## monoclinic Bi3Cr2Ir5O15 in Pm, (101) facet
ML-r²SCAN+rVV10 results
work function: 4.64 eV

## interface between TiB2 and Si (001), with segregated Se
ML-r2SCAN results
interface energy: 2.11 J/m²

## monoclinic As2I3PSr6 in C2/m
ML-r²SCAN+rVV10 results
hole mass: 3.5 m_e

## Ba9Cd6Sb10P8 in Pna21
ML-r2SCAN results
estimated band gap: 0.63 eV

## Nb2Se3 on AlGaN2(10-10)
ML-r2SCAN results
interface energy: 1.83 J/m²

## tetragonal O5OsSc2 in P-4m2
ML-r²SCAN and HSE06 results
static permittivity: 20.2

## In0.8125Ga0.1875As/In0.1875Ga0.8125Sb heterojunction grown on GaSb(001)
ML-HSE06 + SOC results
remark: this method failed a lab check
hole barrier from the first layer into the second: -0.57 eV

## SnOS in P212121
ML-HSE06 results
estimated band gap: 2.12 eV